Predictions of a model fitted to DFT (not calculations):

Crystal; Symmetry; Case; Theory; Remark; Result
Ge/Zn0.875Hg0.125Se heterojunction (substrate: Ge(001)); -; -; ML-HSE06 + spin-orbit coupling; this method failed a lab check; VBM of Ge relative to Hg0.125Zn0.875Se 1.22 eV
uranium indium silicide UIn2Si2; I4/mmm, tetragonal; (1 1 0)-oriented surface; ML-r2SCAN meta-GGA; -; WF 3.98 eV
a-Al0.48Sc0.35Ti0.17Ox; -; -; ML-r2SCAN meta-GGA; a learned potential made the glass; dielectric constant κ (static) 15.2
Ca2Pd4Sr3 intermetallic; Cmce, orthorhombic; -; ML-r2SCAN meta-GGA; -; estimated band gap Eg 0.00 eV